Estimates only: a machine-learned model predicted what each named method would give, and no value below is a calculation or measurement. Some random noise has been added.

Based on ML-predicted r²SCAN, the relaxed interfacial work of separation for the Au (001)/WB (112) stack with fluorine at an areal density of 9.1 nm^-2 between the layers (remark: not checked against measurements) is estimated at about 0.51 J/m2.
The ML-predicted r²SCAN interfacial work of separation (both surfaces relaxed, impurity retained by the one that binds it more strongly) for Ti-terminated Ti₂AlN (0001) covered first with 6.5e14 magnesium atoms per square centimetre and then with Bi (0001) (remark: not checked against measurements) is 1.7 J/m2.
For the interface between Nb (110) and baddeleyite-type HfO₂ (1̄11) containing chromium at 0.91 monolayer coverage (remark: this method failed a lab check: a work of adhesion's change between two substrates), ML-predicted r²SCAN+rVV10 gives the work of separation (relaxed, with the impurity staying on whichever surface gives the lower energy) as 1.7 J/m2.
Result for Ti (0001) bonded to NbO (110) with titanium at a coverage of 0.40 ML in between (remark: not checked against measurements), ML-predicted r²SCAN level, impurity-modified work of separation: 4.45 J/m2.
Note that the ML-predicted r²SCAN impurity-modified work of separation for the Rh (001)/La₂SiO₅ (1̄01) interface with 9.7 atoms/nm² of carbon (remark: not checked against measurements) is 0.53 J/m2.
As for BaO-terminated BaSnO₃ (001) covered first with 12.8 atoms of sulfur per square nanometre and then with Ir (111) (remark: not checked against measurements), the relaxed film-substrate work of separation with ML-predicted r²SCAN comes out at 0.2 J/m2.
At the ML-predicted r²SCAN level, the impurity-modified work of separation for Nb (110) deposited over sulfur at 2.8 atoms per nm² on MgO (001) (remark: not checked against measurements) is 0.3 J/m2.
Going by ML-predicted r²SCAN, the relaxed separation work for the Co (0001)/Li₃PO₄ (110) interface after the addition of oxygen at a coverage of 1/3 ML (remark: not checked against measurements) should be about 0.3 J/m2.
The ML-predicted r²SCAN+rVV10 relaxed separation work for the Au (111)/polar orthorhombic hafnia-type ZrO₂ (110) stack with 0.20 ML of boron between the layers (remark: this method failed a lab check: a work of adhesion's change between two substrates) is 1.5 J/m2.
In the case of the Pd (001)/RuO₂ (100) interface with oxygen at a dose of 1.2e15 cm^-2 (remark: not checked against measurements), the relaxed work of adhesion from ML-predicted r²SCAN is 1.1 J/m2.
For Os (0001) deposited over oxygen at an areal density of 9.9 nm^-2 on ZnO (101̄0) (remark: not checked against measurements), ML-predicted r²SCAN gives the work of separation as 0.35 J/m2.
In the ML-predicted r²SCAN+rVV10 description of the Ta (110)/MgO (001) boundary decorated with a sheet density of 4.3e14 chlorine atoms per cm² (remark: this method failed a lab check: a work of adhesion's change between two substrates), the film-substrate work of separation (including relaxation, with the impurity remaining on the surface where it is more stable) is 0.5 J/m2.
The ML-predicted r²SCAN separation energy per unit area (after relaxation, impurity kept on the side that minimizes the energy) for the Cu (001)-on-V₂C (111) interface carrying 1/4 ML of carbon (remark: not checked against measurements) is 2.7 J/m2.
Result for Sc (0001) bonded to Si₂N₂O (110) with a sheet density of 5.0e14 sulfur atoms per cm² in between (remark: this method failed its lab check), ML-predicted r²SCAN+rVV10 level, impurity-modified work of separation: 2.3 J/m2.
For the Cu (001)/SnO (001) interface after the addition of 7.0e14 atoms/cm² of oxygen (remark: not checked against measurements), we find the ML-predicted r²SCAN work of adhesion (energy per area to part the interface into relaxed surfaces, leaving the impurity where the energy is lower) to be about 1.1 J/m2.
Our ML-predicted r²SCAN estimate of the relaxed work of separation (cost per unit area of detaching the film, with the impurity on the more favourable face) for a layer of Sn (100) on a substrate of TaC (001) with sulfur at 10.1 atoms per nm² sandwiched between them (remark: not checked against measurements) is 0.4 J/m2.
For a system consisting of the Sn (100)/YF₃ (001) stack with a sheet density of 6.9e14 nitrogen atoms per cm² between the layers (remark: this method failed a lab check: a work of adhesion's change between two substrates), the ML-predicted r²SCAN+rVV10 interfacial work of separation (both surfaces relaxed, impurity retained by the one that binds it more strongly) is 0.2 J/m2.
Modelling Na (110) on C54-type TiSi₂ (001) with manganese at 1.25 monolayer coverage between them (remark: this method has passed no lab check, and failed one on pairs that react) with ML-predicted r²SCAN+rVV10, one finds that the relaxed interfacial work of separation is 1.5 J/m2.
